Values estimated by a neural network for real and hypothetical materials (not simulated directly)

Formula; Space group; Case; Functional; Remark; Result
amorphous Si68Zr21Hf11 oxide; -; -; ML-r2SCAN+rVV10; a learned potential made the glass; Young's modulus E 73 GPa
Na2Y2B2WO10; #14; interstitial Na (Na_i) diffusion, ion charge: 1, path: the easiest; ML-r2SCAN on a learned potential's paths; -; diffusion energy barrier 0.21 eV
Y3AgSnS7; #173; -; ML-DFT-r2SCAN; -; static k value 16.1
ErBiS3; #62; (210)-oriented surface, from the bulk band edges; ML-DFT-HSE06; 4f levels left out; valence band maximum below the vacuum level 6.20 eV
Li7Nb12O24; #2; -; ML-DFT-r2SCAN; -; estimated Eg 0.05 eV
Au2RuTe3; #194; -; ML-r2SCAN+rVV10; -; plasma energy ħω_p 1.87 eV
Fe2WRu3; #65; -; ML-DFT-r2SCAN; -; estimated Eg 0.00 eV
K20NaGe5O4; #216; -; ML-DFT-r2SCAN; -; bulk modulus B 11.2 GPa
LaRu2 in contact with AlGaSb2(110); -; -; ML-DFT-r2SCAN; -; interfacial energy σ -1.00 J/m^2
Lu4AlN3; P63/mmc; (10-13) surface; ML-RPBE; -; ΔE_CO* (RPBE) -1.85 eV
HfRu in contact with SiGe(001); -; -; ML-r2SCAN with HSE06 band edges; this method failed a lab check; electron Schottky barrier 0.55 eV
UFeAl; #38; -; an ML model of the bands' velocities (r2SCAN, with PBEsol's spin-orbit correction); -; ħω_p (r²SCAN) 2.14 eV
KSbO3/Ba0.5Ca0.5TiO3 on CaHfO3(001); -; -; an ML model of a dielectric-dependent hybrid with spin–orbit coupling; this method failed a lab check; hole barrier from KSbO3 into Ba0.5Ca0.5TiO3 -0.59 eV
K7Lu3Mg2Ge5Se17; #23; (010)-oriented surface; ML-r2SCAN+rVV10; -; surface formation energy 0.45 J/m^2
Y2Os2O7 pyrochlore; -; O_i defect; ML-r2SCAN with HSE06 band edges; further charges may be stable; (+/0) level relative to the valence band maximum 0.32 eV
GaSb channel with a Si0.8Nb0.2O2.1 dielectric; -; -; ML-r2SCAN with hybrid band edges; "a learned potential made the glass; this method failed a lab check"; electron tunneling barrier 2.22 eV